ML-r²SCAN+rVV10 gives Ge5Po4I (R-3m) a shear modulus of 17.1 GPa.
ML-DFT (r2SCAN) predicts that AlVP$_2$ (C2/m) has a shear modulus of 78 GPa.
ML-DFT (r2SCAN) gives Ir$_6$CuGa$_5$ (Cmmm) a shear modulus of 98 GPa.
ML-DFT (r2SCAN) gives HfNbNi$_2$ (P2$_1$/m) a shear modulus of 52 GPa.
ML-DFT (r2SCAN) gives TbPtAl (Pnma) a shear modulus of 39.1 GPa.
ML-r²SCAN+rVV10 gives Cs$_2$TiHgCS$_{18}$ (P$\bar{1}$) a shear modulus of 6.6 GPa.
ML-DFT (r2SCAN) predicts that Sc$_4$AuGaO (Cmcm) has a shear modulus of 55 GPa.
ML-r²SCAN+U predicts that Zr$_8$Ni$_3$Sn$_7$Ru$_7$O$_{47}$ (P1) has a shear modulus of 87 GPa.
ML-DFT (r2SCAN) gives Sc8VGe3Ir3Pb (R-3m) a shear modulus of 52 GPa.
ML-DFT (r2SCAN) gives LaNb$_4$GeSb$_2$Se$_{12}$ (Immm) a shear modulus of 32.5 GPa.
ML-DFT (r2SCAN) gives Hf$_3$Sc$_3$TaTiIn$_2$ (Cmcm) a shear modulus of 47.9 GPa.
ML-DFT (r2SCAN) predicts that TiCrAl$_6$ (P4/mmm) has a shear modulus of 90 GPa.
ML-DFT (r2SCAN) gives Pu$_2$ZrN$_3$ (P6$_3$/mmc) a shear modulus of 105 GPa.
ML-DFT (PBEsol) gives TaVMo$_{14}$ (Cmmm) a shear modulus of 124 GPa.
ML-DFT (r2SCAN) predicts that SrLaMgGa₁₁Fe₄ (P3m1) has a shear modulus of 45.0 GPa.
ML-r²SCAN+U+rVV10 predicts that V2O5 (Pnnm) has a shear modulus of 33.1 GPa.